Machine-learning estimates, not calculations

Q: What does ML-estimated r2SCAN+rVV10 give for VTc(110) deposited on YZn(100)?
A: The work of interfacial separation is 3.52 J m⁻².

Q: What does ML-estimated r2SCAN+rVV10 give for CdP2(100) deposited on BaSe3(001)?
A: The work of interfacial separation is 0.89 J m⁻².

Q: What does ML-estimated r2SCAN+rVV10 give for HfSi2(010) deposited on ZnSiAs2(100) (remark: this method failed a lab check: work of separation)?
A: The work of interfacial separation is 1.75 J m⁻².

Q: What does ML-estimated r2SCAN+rVV10 give for RbO(011) deposited on tetragonal GeO2(100)?
A: The work of interfacial separation is 0.57 J m⁻².